Machine-learning estimates, not calculations

formula & theory & remark & W_sep [J m⁻²] \\
\hline
P63/mmc Zn(0001) on Cmmm BiTi8O7(010) & ML-predicted r²SCAN+rVV10 & - & 1.13 \\
TaP (101)/HfTe2 (0001) & ML-predicted r²SCAN+rVV10 & - & 0.52 \\
Fm-3m Rh(110) on P42/mnm NiF2(110) & ML-predicted r²SCAN+rVV10 & this method failed a lab check: work of separation & 0.93 \\
Im-3m Li(111) on Fm-3m VH2(111) & ML-predicted r²SCAN+rVV10 & - & 1.52 \\
CaCN2 (01-12)/HfSe3 (001) & ML-predicted r²SCAN+rVV10 & - & 0.38 \\
Pnma Ir2Si(001) on F-43m CuCl(100) & ML-predicted r²SCAN+rVV10 & this method failed a lab check: work of separation & 1.35 \\
Ir (001) on top of B-terminated Ta2B (001) & ML-predicted r²SCAN+rVV10 & this method has passed no lab check, and failed one on pairs that react & 5.96 \\
CaBr2 (010)/HfSiO4 (100) & ML-predicted r²SCAN+rVV10 & - & 0.71 \\
TiIr3 (111)/YB2 (10-11) & ML-predicted r²SCAN+rVV10 & - & 4.17 \\
CaCO3 (10-14)/As2Te3 (100) & ML-predicted r²SCAN+rVV10 & - & 0.24 \\
body-centered cubic W (100)/Mo3Ga (100) & ML-predicted r²SCAN+rVV10 & - & 5.67 \\
Na (100)/PdTe (10-10) & ML-predicted r²SCAN+rVV10 & - & 1.38 \\
HfIr3 (111)/CaZn2As2 (0001) & ML-predicted r²SCAN+rVV10 & this method failed a lab check: work of separation & 2.29 \\
Pm-3m Po(100) on Pnma GeS(001) & ML-predicted r²SCAN+rVV10 & this method failed a lab check: work of separation & 0.31 \\
MoSi2 (101)/KErTe2 (10-14) & ML-predicted r²SCAN+rVV10 & this method failed a lab check: work of separation & 0.96 \\
Pm-3m BaMoO3(100) on P-3m1 CaMg2Sb2(0001) & ML-predicted r²SCAN+rVV10 & this method failed a lab check: work of separation & 1.46 \\